Surrogate-model predictions (not calculations).

At the ML-RPBE level, a NdCoSn(112̄1) slab (space group P6̄2m, No. 189) shows a RPBE-calculated adsorption energy E_ads for H₂O of -0.65 eV.
According to ML-r2SCAN meta-GGA, an In₃Se₄(101̄0) slab (space group P6₃/m, No. 176) has an adsorption energy of OH calculated with the r²SCAN functional of -0.11 eV.